Surrogate-model predictions

estimated r²SCAN+rVV10 gives tetragonal Sr2Nb5O9(001)/orthorhombic LaRh(001) a work of separation of 2 J/m².

estimated r²SCAN+rVV10 predicts that hexagonal Zr(0001)/zircon-type HfSiO4(101) (remark: this method failed a lab check: work of separation) has a work of separation of 2.02 J/m².

estimated r²SCAN+rVV10 gives hexagonal Ti(0001)/body-centered cubic Mo(110) a work of separation of 5.53 J/m².

estimated r²SCAN+rVV10 gives the K(110)/KCl(001) interface (remark: this method failed a lab check: a work of adhesion's change between two substrates) a work of separation of 0.21 J/m².

estimated r²SCAN+rVV10 predicts that body-centered cubic Na(100)/tetragonal Cs2HgO2(001) (remark: this method failed a lab check: work of separation) has a work of separation of 0.55 J/m².

estimated r²SCAN+rVV10 gives cubic Ti2C(100)/tetragonal V8N(100) a work of separation of 4.31 J/m².

estimated r²SCAN+rVV10 predicts that Fm-3m Pd(100) on P-3m1 Ag2F(10-10) has a work of separation of 1.85 J/m².

estimated r²SCAN+rVV10 predicts that SiO2(101) [P41212]/tetragonal Sr4As2O(101) has a work of separation of 2.96 J/m².

estimated r²SCAN+rVV10 gives monoclinic ZnSiO3(100)/orthorhombic GdAlO3(110) a work of separation of 1.95 J/m².

estimated r²SCAN+rVV10 gives orthorhombic HfSi2(010)/tetragonal MnAl(201) a work of separation of 3.4 J/m².

estimated r²SCAN+rVV10 predicts that cubic ZrC(100)/tetragonal Sr4P2O(001) (remark: this method failed a lab check: work of separation) has a work of separation of 0.81 J/m².

estimated r²SCAN+rVV10 gives tetragonal CuAl2(110)/B2 TbZn(110) a work of separation of 2.33 J/m².

estimated r²SCAN+rVV10 gives tetragonal PaAs2(001)/hexagonal Ru2B3(10-12) a work of separation of 2.6 J/m².

estimated r²SCAN+rVV10 gives B3 BeTe(100)/cubic CeO2(110) a work of separation of 2 J/m².

estimated r²SCAN+rVV10 gives tetragonal Ta2B(001)/tetragonal AlGaAs2(100) [zincblende (110)] (remark: this method failed a lab check: work of separation) a work of separation of 2.85 J/m².

estimated r²SCAN+rVV10 gives the W(110)/TaSi2(11−21) interface (remark: this method has passed no lab check, and failed one on pairs that react) a work of separation of 4.58 J/m².

estimated r²SCAN+rVV10 predicts that Fm-3m Cu(100) on P63/mmc MoS2(0001) (remark: this method failed a lab check: work of separation) has a work of separation of 1.11 J/m².

estimated r²SCAN+rVV10 predicts that NaCl-type InTe(100)/trigonal Te(10-10) (remark: this method failed a lab check: work of separation) has a work of separation of 0.38 J/m².

estimated r²SCAN+rVV10 predicts that hexagonal C(0001)/rhombohedral RbSmO2(10-14) (remark: this method failed a lab check: work of separation) has a work of separation of 0.31 J/m².

estimated r²SCAN+rVV10 predicts that cubic NaCl(110)/tetragonal CuAlSe2(110) has a work of separation of 0.69 J/m².

estimated r²SCAN+rVV10 gives tetragonal Nb3Si2(111)/wurtzite-derived Mg2PN3(100) (remark: this method failed a lab check: work of separation) a work of separation of 1.79 J/m².

estimated r²SCAN+rVV10 predicts that I4/mmm Gd2BiO2(103) on P4/nmm ZrSiSe(001) has a work of separation of 0.63 J/m².

estimated r²SCAN+rVV10 predicts that orthorhombic PdSi(101)/cubic PbS(100) (remark: this method failed a lab check: work of separation) has a work of separation of 0.99 J/m².

estimated r²SCAN+rVV10 predicts that hexagonal V2AlC(10-10)/cubic TiRu(100) has a work of separation of 3.01 J/m².